Sr5Bi3F (I4/mcm), interstitial H | ML-hybrid DFT (HSE06) (remark: further charges may be stable) | transition level ε(-/0) measured from the VBM 0.12 eV
DyCuSi (No. 194) | ML-DFT (r2SCAN) | elastic shear modulus 63 GPa
interface between C$_{49}$-TiSi$_2$ and β-Ga$_2$O$_3$(010) | ML-DFT (r2SCAN) | energy per unit interface area -0.02 J/m^2
In (I41/amd), dilute Zn solute | ML-DFT (r2SCAN) | solution energy relative to the elemental solute 0.37 eV
Ca$_4$As$_2$O(001) on top of CuGaSe$_2$(110) | ML-r2SCAN+rVV10 (remark: this method failed a lab check) | ideal work of separation 0.71 J/m^2
Ge$_7$WF$_{32}$ (No. 185) | ML-hybrid DFT (HSE06) | predicted bandgap 2.85 eV
Lu$_2$Sn$_2$O$_7$(110) on top of Sr$_3$P$_2$O$_8$(01-12) | ML-r2SCAN+rVV10 (remark: this method failed a lab check) | ideal work of separation 1.10 J/m^2
glassy Si-Al-B-Y-O-N (cation ratio Si:Al:B:Y = 61:19:12:8, N/(N+O) = 0.47) | ML-r2SCAN+rVV10 (remark: a learned potential made the glass) | energy of formation ΔE$_f$ -2.08 eV atom⁻¹